Wherever a method is named below, the value is a machine-learned estimate of what it would give, not a calculation or measurement. Some random noise has been added.

System: the nearest-neighbour configuration of Ru occupying one Ge site and interstitial Ru in SiGe, ordered as zinc blende (the real alloy is random); functional: surrogate HSE06; binding energy (energy released when two neutral defects form a neutral pair): 1.70 eV.
The value we adopt for the surrogate r2SCAN relaxed work of separation (impurity left on the energetically preferred surface) of In(101) on HfO2(100) (polar orthorhombic hafnia structure) with B at 2.6 atoms per nm² where the two meet (remark: not checked against measurements) is 0.4 J/m².
If you need the bulk-to-interface segregation energy for substitutional P on the Si site sitting between the NbAu2 (relaxed from COD 1510446) film and the Si(111) surface (remark: an idealized interface), surrogate r2SCAN gives -0.6 eV.
At the surrogate HSE06 level, the attachment energy (one extra neutral interstitial joining a neutral cluster, positive if bound) for the Zr interstitial held at a dopant-vacancy complex of composition B3V in germanium is 5.10 eV.
Property: energy of segregation (dopant at the optimal interface site minus dopant in the semiconductor); system: an interface between Ta2Co and Si(001) containing the C_i defect (remark: an idealized interface); surrogate r2SCAN value: -3.61 eV.
